None of the values below was calculated or measured; each is a machine-learned estimate of what the named method would yield. Some random noise has been added.

The relaxed work of adhesion for Au(111) on RuO2(101) (rutile structure) with chlorine at an areal density of 4.1 nm^-2 where the two meet (remark: this method has passed no lab check, and failed one on pairs that react), according to ML-estimated r2SCAN+rVV10, is 0.7 J m⁻².
ML-estimated HSE association energy (neutral pair from neutral constituents, positive if bound) for a pair made of a Cr dopant on a La site and a H dopant on an O site in rhombohedral lanthanum aluminum oxide (R3̄c): 0.13 eV.
Result for the Pd(001)/RuO2(110) (rutile structure) junction incorporating 11.2 atoms/nm² of sulfur (remark: not checked against measurements), ML-estimated r²SCAN level, interfacial work of separation (both surfaces relaxed, impurity retained by the one that binds it more strongly): about 0.6 J m⁻².
ML-estimated r²SCAN predicts the impurity-modified work of separation for a film of Zn(0001) on MoSi2(110) (molybdenum disilicide structure) with a sheet density of 1.3e15 chlorine atoms per cm² at the interface (remark: not checked against measurements) to be 1.0 J m⁻².
The binding energy of the complex (neutral pair from neutral constituents, isolated defects minus complex) obtained with ML-estimated HSE for a complex of a substitutional vanadium impurity and a substitutional S impurity in Si is 1.8 eV.
Evaluating the separation energy per unit area (after relaxation, impurity kept on the side that minimizes the energy) for a layer of CuZn(110) on a substrate of Mg-terminated KMgF3(001) (cubic perovskite structure) with aluminum impurities at 4.2e14 cm⁻² sandwiched between them (remark: not checked against measurements) with ML-estimated r²SCAN gives 0.23 J m⁻².
The predicted segregation energy (energy change on moving the dopant from inside the semiconductor to its most stable interface site) for an extra lithium atom between lattice sites located at the Si(111)/Hf5Si3 boundary (remark: an idealized interface), using ML-estimated r²SCAN, is -0.7 eV.
The ML-estimated r2SCAN+rVV10 value of the separation energy per unit area (after relaxation, impurity kept on the side that minimizes the energy) for an overlayer of Ba(110) on Sc2O3(110) (bixbyite structure) with 1.12 ML of chlorine at the buried interface (remark: this method failed a lab check: a work of adhesion's change between two substrates) is about 0.94 J m⁻².
For an extra chromium atom between lattice sites at the interface of In on Si(110) (remark: an idealized interface), the ML-estimated r²SCAN interface segregation energy is about -0.9 eV.
Going by ML-estimated HSE, the binding energy (> 0 is attractive) for neutral defects for Ga on Si's site next to Re on Si's site in α-quartz SiO2 (P3221) should be 2.88 eV.
The ML-estimated HSE number for the binding energy of a pair of adjacent defects in 1L-WSe2 comprising one hafnium atom adsorbed on the sheet and an adsorbed zinc atom (remark: all defects neutral) is 0.5 eV.
ML-estimated HSE binding energy (positive if they attract) (between neutral defects) for the (Sr_Ti + S_i) complex in rutile TiO2: about 2.4 eV.
The entry for substitutional indium at the boundary between SiGe(110) and a film of TiPt8 (remark: an idealized interface) records the ML-estimated r²SCAN solute segregation energy (energy with the dopant at its preferred interface site less that with it in the semiconductor) as -1.4 eV.
If you need the trapping energy (energy released when the neutral cluster binds one more neutral interstitial) for an extra ruthenium atom between lattice sites held at a vacancy whose nearest neighbours include one Ga in Ge, ML-estimated HSE gives 4.2 eV.
